At the ML-r²SCAN level, La2Ti2Ru3Rh2W in P4/mbm shows a ρλ along the worst axis of 29 ×10⁻¹⁶ Ω m². According to ML-r²SCAN, PdCu<sub>2</sub>Au in I-4 has a ρλ along the worst axis of 12 ×10⁻¹⁶ Ω m². According to ML-r²SCAN, Zr<sub>3</sub>Ag<sub>2</sub>Zn<sub>2</sub> in Cmmm has a ρλ along the worst axis of 34 ×10⁻¹⁶ Ω m². At the ML-r²SCAN level, CaMgSi (calcium magnesium silicide) in Pnma shows a ρλ along the worst axis of 587 ×10⁻¹⁶ Ω m². According to ML-r²SCAN, Bi<sub>11</sub>Sb<sub>3</sub> in R-3 has a ρλ along the worst axis of 132 ×10⁻¹⁶ Ω m². At the ML-r²SCAN level, TiCuGeS in P4/nmm shows a ρλ along the worst axis of 48 ×10⁻¹⁶ Ω m². According to ML-r²SCAN, Zr<sub>2</sub>SiMo<sub>6</sub>C<sub>5</sub> in P-42<sub>1</sub>m has a ρλ along the worst axis of 33 ×10⁻¹⁶ Ω m². According to ML-r2SCAN+rVV10, Sn5Ge2Bi5 in C2/m has a ρλ along the worst axis of 21 ×10⁻¹⁶ Ω m². According to ML-r²SCAN, FePd<sub>12</sub>Ga<sub>3</sub> in P4/mmm has a ρλ along the worst axis of 18 ×10⁻¹⁶ Ω m². At the ML-r²SCAN level, TiZn<sub>5</sub> in Cmmm shows a ρλ along the worst axis of 17 ×10⁻¹⁶ Ω m². According to ML-r²SCAN, ScPu3Ni12 in P4/mmm has a ρλ along the worst axis of 39 ×10⁻¹⁶ Ω m². According to ML-r²SCAN, Zr2B in R-3m has a ρλ along the worst axis of 28 ×10⁻¹⁶ Ω m². According to ML-r2SCAN+U, Mn3IrO8 in P63mc has a ρλ along the worst axis of 188 ×10⁻¹⁶ Ω m². According to ML-r²SCAN, Y2Rh3Ir2B4 in Fmmm has a ρλ along the worst axis of 32 ×10⁻¹⁶ Ω m². At the ML-r²SCAN level, LaYZn₂Ge₂ in No. 194 shows a ρλ along the worst axis of 57 ×10⁻¹⁶ Ω m². At the ML-r²SCAN level, Nb<sub>12</sub>RuIn<sub>3</sub> in Pmmm shows a ρλ along the worst axis of 19 ×10⁻¹⁶ Ω m². At the ML-r²SCAN level, Y<sub>6</sub>Zn<sub>8</sub>Ga<sub>3</sub>Cu<sub>4</sub>Pt<sub>15</sub> in Pbam shows a ρλ along the worst axis of 36 ×10⁻¹⁶ Ω m². According to ML-r²SCAN, Sc<sub>4</sub>MnAlZn<sub>6</sub>Cu<sub>6</sub> in P-3m1 has a ρλ along the worst axis of 22 ×10⁻¹⁶ Ω m². At the ML-r²SCAN level, V<sub>3</sub>W<sub>3</sub>Si<sub>2</sub> in Pmm2 shows a ρλ along the worst axis of 20 ×10⁻¹⁶ Ω m². According to ML-r²SCAN, Zn<sub>2</sub>Ga<sub>8</sub>Pt<sub>3</sub>Au<sub>3</sub> in R3 has a ρλ along the worst axis of 26 ×10⁻¹⁶ Ω m². According to ML-r²SCAN, Zr8Co21 in P-1 has a ρλ along the worst axis of 26 ×10⁻¹⁶ Ω m². At the ML-r²SCAN level, PrCa2Sn in Cmcm shows a ρλ along the worst axis of 106 ×10⁻¹⁶ Ω m². At the ML-r²SCAN level, PdAg<sub>2</sub>Si<sub>2</sub> in C2/m shows a ρλ along the worst axis of 20 ×10⁻¹⁶ Ω m². At the ML-r²SCAN level, Mg<sub>2</sub>PdZn in P6<sub>3</sub>/mmc shows a ρλ along the worst axis of 11 ×10⁻¹⁶ Ω m². At the ML-r²SCAN level, LaPt<sub>4</sub>ZnO<sub>2</sub> in R-3m shows a ρλ along the worst axis of 82 ×10⁻¹⁶ Ω m². At the ML-r²SCAN level, UPtC<sub>2</sub> in P4/nmm shows a ρλ along the worst axis of 50 ×10⁻¹⁶ Ω m². According to ML-r2SCAN+rVV10, Ca<sub>3</sub>InP<sub>2</sub>N in Immm has a ρλ along the worst axis of 503 ×10⁻¹⁶ Ω m². At the ML-r²SCAN level, Zr<sub>4</sub>Sb<sub>2</sub>C<sub>3</sub>As<sub>3</sub> in C2/c shows a ρλ along the worst axis of 80 ×10⁻¹⁶ Ω m². According to ML-r²SCAN, Y<sub>2</sub>GaIn<sub>2</sub> in C2/m has a ρλ along the worst axis of 32 ×10⁻¹⁶ Ω m². At the ML-r²SCAN level, Ba<sub>3</sub>Ge<sub>4</sub>Si<sub>2</sub> in C2/m shows a ρλ along the worst axis of 55 ×10⁻¹⁶ Ω m². According to ML-r²SCAN, Ca<sub>2</sub>Zr<sub>7</sub>Ti<sub>2</sub>As<sub>8</sub> in R-3m has a ρλ along the worst axis of 84 ×10⁻¹⁶ Ω m². At the ML-r²SCAN level, Sc6FeCu5 in Cmmm shows a ρλ along the worst axis of 14 ×10⁻¹⁶ Ω m².